Machine-learning estimates, not calculations

cubic TbHg (110)/hexagonal WC (10-11) stack by ML-predicted r2SCAN+rVV10 => interfacial work of separation 3.22 J/m²
L12 NbIr3 (110)/cubic MgAu (111) stack by ML-predicted r2SCAN+rVV10 => interfacial work of separation 3.86 J/m²
fcc Al (110)/tetragonal Cu2S (102) stack by ML-predicted r2SCAN+rVV10 (remark: this method failed a lab check: work of separation) => interfacial work of separation 1.54 J/m²
F-43m NiMnSb(110) on Fm-3m CaS(100) by ML-predicted r2SCAN+rVV10 (remark: this method failed a lab check: work of separation) => interfacial work of separation 0.8 J/m²
Rh(111) on NaTaO3(001) (orthorhombic perovskite structure) by ML-predicted r2SCAN+rVV10 (remark: this method failed a lab check: a work of adhesion's change between two substrates) => interfacial work of separation 1.11 J/m²
Ag (001)/molybdenum disilicide-structured MoSi2 (101) interface by ML-predicted r2SCAN+rVV10 (remark: this method has passed no lab check, and failed one on pairs that react) => interfacial work of separation 2.37 J/m²
tetragonal ZrAl3 (001)/α-Pt2Si (100) stack by ML-predicted r2SCAN+rVV10 => interfacial work of separation 3.61 J/m²
hexagonal Pd2Si (11-21)/fcc Co (110) stack by ML-predicted r2SCAN+rVV10 => interfacial work of separation 3.62 J/m²